ML-r²SCAN+rVV10 gives the BaZnF4(110) [Cmc2_1]/Cu2O(110) [Pn-3m] interface (remark: this method failed a lab check) a separation work of 1.11 J m⁻².